Learned estimates of DFT results for known or invented materials

| formula | functional | interface dipole [eV] |
|---|---|---|
| I-42d ZnGeP₂ (110) on top of Pm-3m KZnF₃ (100), fit 2 | ML-r2SCAN+rVV10 | -0.1 |
| Fm-3m CsF (110) on top of P6₃mc GaN (11-20) | ML-r2SCAN+rVV10 | -3.2 |
| P6₃/mmc NbSe₂ (0001) on top of F-43m LiZnP (110) | ML-r2SCAN+rVV10 | 1.5 |
| Pnma Ni2Ge(100) on Pnma YF3(111) | ML-r2SCAN+rVV10 | 0.6 |
| F-43m TiPtSn (110) on top of Fd-3m Ca₂Nb₂O₇ (110) | ML-r2SCAN+rVV10 | 1.0 |
| Pbca HfO₂ (010) on top of Fd-3m Tb₂Sn₂O₇ (100) | ML-r2SCAN+rVV10 | 1.3 |
| Fm-3m Cu(100) on Fd-3m Ge(111) | ML-r2SCAN+rVV10 | -0.2 |
| R-3m KErS2(0001) on P63/mmc MoSe2(0001) | ML-r2SCAN+rVV10 | -2.3 |